Note: every value here is a machine-learned estimate of the named method's result; none was calculated or measured. Some random noise has been added.

What does ML-estimated r2SCAN give for the interface segregation energy (lowest-energy interface site minus semiconductor bulk site) of an interstitial Ta atom at the buried interface of La-covered Si(001) (remark: an idealized interface)? about -1.6 eV.
Entry for the Co(0001)/Sn-ended orthorhombic perovskite-type SrSnO3(010) junction incorporating 10.2 atoms of H per square nanometre (remark: not checked against measurements): ML-estimated r2SCAN interfacial work of separation = 1.0 J/m².
Turning to an interface holding 1.50 ML of H between Sc(0001) and MgAl2O4(001) (spinel structure) (remark: this method failed a lab check: a work of adhesion's change between two substrates), the ML-estimated r2SCAN+rVV10 separation energy per unit area (after relaxation, impurity kept on the side that minimizes the energy) amounts to 1.2 J/m².
The ML-estimated HSE06 defect binding energy (pair and separate parts all uncharged, positive means bound) for rhombohedral LaAlO3 containing an extra C atom between lattice sites and the N-on-O substitution as nearest neighbours is 2.9 eV.
Note on a single Sr atom replacing In directly beside one Pd atom in an interstitial position in InP: association energy (energy released on pairing, with all species neutral) with ML-estimated HSE06 is 1.4 eV.
The ML-estimated r2SCAN segregation energy (dopant energy at the best interface site minus that inside the semiconductor) for an interface between ScPt3 (relaxed from COD 1523300) and Si(001) containing the Cl_i defect (remark: an idealized interface) is -2.9 eV.
The ML-estimated r2SCAN value of the segregation energy per atom (most stable interface position minus a position inside the semiconductor) for a substitutional Be atom sitting between the amorphous B0.9Hf0.1O1.55 film and the Si(001) surface (remark: an idealized interface; a learned potential made the glass) is -0.7 eV.
With ML-estimated r2SCAN, the best-site segregation energy for Hf2Ga3 on Si(110) with Mg on the Si sublattice at the interface (remark: an idealized interface) is -3.47 eV.
The pairwise binding energy obtained with ML-estimated HSE06 for the 1NN complex of one Sb atom in place of a host Se atom with one Pd atom in place of a host W atom in monolayer WSe2 (remark: all defects neutral) is 1.0 eV.
